compound & symmetry & case & theory & remark & result \\
\hline
ordered ScSi₀.₇₅Ge₀.₂₅ & Pmm2, no. 25 & - & ML-r²SCAN & - & ωp 3.71 eV \\
Rb3RhIrI9 & P-6m2 & - & ML-r²SCAN & - & estimated band-gap energy 1.18 eV \\
As2Se3 & P21/c & N on As's site & an ML model of the study of a defect (r2SCAN+rVV10, against HSE06's band edges, with one trapped carrier's self-interaction removed) & further charges may be stable & defect formation energy for a midgap Fermi level, minimized over the allowed atomic chemical potentials 2.27 eV \\
BiCuTi & I4/mmm, no. 139 & - & ML-r2SCAN+rVV10 & - & ωp 3.84 eV \\
a-HfO₂ with a NbRe overlayer, with 7 O/nm² at the interface & - & - & ML-r²SCAN & a learned potential made the glass; this method failed a lab check & effective work function (EWF) 4.24 eV \\
Cl₆CsInTl₂ & R-3, no. 148 & - & ML-r2SCAN+rVV10 & - & estimated band-gap energy 4.02 eV \\
SrSi on diamond(110) & - & - & ML-r²SCAN & - & interface energy 3.95 J m-2 \\
LaSe₃Sr₂ & C2/m, no. 12 & - & ML-r2SCAN+rVV10 & - & ωp 3.18 eV \\
Ta₄VW₃ & Pmmm, no. 47 & - & ML-r²SCAN & without LO-TO splitting & highest-frequency Γ mode without LO–TO splitting 247 cm^-1 \\
BiOCl monolayer/TiSe₂ interface & - & - & ML-r2SCAN+rVV10 & - & work of adhesion W_adh for rigid separation 0.22 J m-2 \\
amorphous Ge10Ga3Te87 & - & - & ML-r2SCAN+D3 & a learned potential made the glass & formation energy E_f 0.08 eV atom⁻¹ \\
PbHfₓTi₁₋ₓO₃ (x = 0.75)/Ca₀.₅Pb₀.₅Sn₀.₅Ti₀.₅O₃ heterostructure (substrate: Sr₀.₅Pb₀.₅HfO₃(001)) & - & - & an ML model of a dielectric-dependent hybrid + spin-orbit coupling & this method failed a lab check & ΔEv (first layer relative to the second layer) -0.08 eV \\
PtTa & Pmma, no. 51 & (1 0 0) slab & ML-BEEF-vdW, on RPBE's structures & - & E_ads(H) from BEEF-vdW -0.60 eV \\
MgBeNiSe3 & P21 & Cl on Se's site, in the growth that favours it most & ML-r2SCAN with HSE06 band edges & further charges may be stable & defect formation enthalpy with the Fermi energy at midgap 1.02 eV \\
Cs₂MgO₄Sn & I-4, no. 82 & - & ML-HSE06 & - & estimated band-gap energy 4.40 eV \\
In₅LiSe₈ & Pmma, no. 51 & - & ML-r2SCAN+rVV10 & - & formation enthalpy -0.77 eV atom⁻¹ \\
Cd₂₈S₁₆SiSnTe₁₆ & C2/m, no. 12 & - & ML-r2SCAN+rVV10 & - & hole mass 0.86 m_e \\
Lu₄Se₂SiY & I-4m2, no. 119 & - & ML-GGA-PBEsol & - & bulk modulus B0 76 GPa \\
BaMgRuSe₃ & Imm2, no. 44 & - & ML-r2SCAN+rVV10 & - & estimated band-gap energy 0.03 eV \\
monolayer α-In2Se3 (octahedral In down) on Ti2CCl2 & - & - & ML-r2SCAN+rVV10 with HSE06 band edges & this method failed a lab check & ΦBn -0.15 eV \\
Be₈NiS₁₆Zn₇ & P-42m, no. 111 & at 300 K & ML-r2SCAN+rVV10 & - & lattice thermal conductivity κ_pure of isotopically pure material 18.0 W m-1 K-1 \\
D019 Ti₃Al(0001) on a NaCl-type LiI(100) substrate & - & - & ML-r2SCAN+rVV10 with HSE06 band edges & this method failed a lab check & ΦBn 1.46 eV \\
Mg₄RbS₃ & P4/mmm, no. 123 & - & ML-r²SCAN & - & estimated band-gap energy 0.00 eV \\
AlAs0.5Sb0.5/CdSe on CdSe(001) & - & - & ML-HSE06 + spin-orbit coupling & this method failed a lab check & ΔEc (second layer relative to the first layer) -0.95 eV \\
Ir(001)/TaN-terminated Ta₂N(−12−11) & - & - & ML-r2SCAN+rVV10 & this method failed a lab check & reversible work per unit area to separate the interface into two free surfaces 5.68 J m-2 \\
amorphous Si66La29Ti5 oxide & - & - & ML-r²SCAN & a learned potential made the glass & estimated Eg including tail states 3.86 eV \\
AgMg(110) on CdF2(110) (fluorite structure) & - & - & ML-r2SCAN+rVV10 with HSE06 band edges & - & ΦBn 0.05 eV \\
SiO₂-B₂O₃-Al₂O₃ glass (14.5 mol% B₂O₃ and 11.3 mol% Al₂O₃, balance SiO₂) & - & - & ML-r2SCAN+rVV10 & a learned potential made the glass & ΔEf -2.89 eV atom⁻¹ \\
Ca₄Pt₃Sn₁₆Tl & Pca2₁, no. 29 & - & ML-r²SCAN & - & bulk modulus B0 57 GPa \\
Tb7Lu4Ni21O48 & Im-3 & - & ML-r2SCAN+U & - & bulk modulus B0 193 GPa \\
La3Al4Ge2 & C2/m & (001) surface & an ML model of the study of adsorption in HSE06+D4 (starting from r2SCAN's structures) & - & HSE06-D4 Ead of N -1.54 eV \\
a-HfO₂ with a crystalline MoNbC₂ overlayer & - & - & ML-r²SCAN & a learned potential made the glass & work of adhesion Wad for rigid separation 1.37 J m-2 \\